Surrogate-model predictions

| Crystal | Method | Remark | W_sep [J/m²] |
|---|---|---|---|
| TiO₂ (100) (P4₂/mnm) on CdF₂ (110) (Fm3̄m) | surrogate r2SCAN+rVV10 | - | 1.05 |
| TaNi₃ (100) (Pmmn) on Ru (101̄0) (P6₃/mmc) | surrogate r2SCAN+rVV10 | - | 5.56 |
| Fm-3m CrN(100) on I4/mcm SrS2(112) | surrogate r2SCAN+rVV10 | - | 1.22 |
| P21/m Ta2Se3(10-1) on Pm-3m SmRh(110) | surrogate r2SCAN+rVV10 | - | 1.6 |
| YH₂ (110) (Fm3̄m) on BaMoO₄ (101) (I4₁/a) | surrogate r2SCAN+rVV10 | this method failed a lab check: work of separation | 1.26 |
| Pbcn AlTaO4(001) on C2/c CaGa4O7(100) | surrogate r2SCAN+rVV10 | - | 1.81 |
| Ce(111) on VC(001) (rock salt structure) | surrogate r2SCAN+rVV10 | this method has passed no lab check, and failed one on pairs that react | 2.94 |
| Pt₂Si (101) (I4/mmm) on Cu₃Ge (001) (Pmmn) | surrogate r2SCAN+rVV10 | - | 2.31 |
| Pt₅Se₄ (001) (P2₁/c) on ThNi₂ (101̄0) (P6/mmm) | surrogate r2SCAN+rVV10 | - | 2.62 |
| V (110) (Im3̄m) on CuScO₂ (101̄0) (P6₃/mmc) | surrogate r2SCAN+rVV10 | this method failed a lab check: work of separation | 3.06 |
| Cu₃Al (021) (Pmmn) on WC (112̄0) (P6̄m2) | surrogate r2SCAN+rVV10 | - | 3.37 |
| TiAl (101) (P4/mmm) on Ga (001) (Cmce) | surrogate r2SCAN+rVV10 | - | 2.59 |